Every entry in this file is a machine-learned estimate of what the listed functional would return, not a calculated or measured result. Some random noise has been added.

The surrogate r2SCAN functional places the interfacial segregation energy (energy at the preferred interface site, taking the semiconductor interior as zero) for the BaGe/Si(001) heterointerface hosting Sn occupying one Si site (remark: an idealized interface) at -0.7 eV.
For a layer of Ru(0001) on a substrate of TiO2(110) (rutile structure) with 3/4 ML of N sandwiched between them (remark: not checked against measurements), the work of separation after relaxation at the surrogate r2SCAN level of theory is about 0.04 J/m².
Applied to Zr at an interstitial site as a nearest neighbour of vanadium at a site normally held by Si in SiGe (F-43m), surrogate HSE06 gives the binding energy (energy released when two neutral defects form a neutral pair) as 1.70 eV.
For reference, the surrogate HSE06 pair binding energy (neutral charge states, negative if unbound) for a complex of Nb occupying one Si site and the Mg-on-Si substitution at nearest-neighbour separation in SiGe (F-43m) is 1.6 eV.
The surrogate HSE06 functional places the pair stabilization energy (energy saved by combining two neutral defects into a neutral complex) for a single As atom replacing Se adjacent to N at a site normally held by Se in zinc-blende ZnSe at 0.90 eV.
At the surrogate HSE06 level, the neutral-pair binding energy for the nearest-neighbour configuration of C on the O sublattice and the S_O substitutional defect in MgO is 0.3 eV.
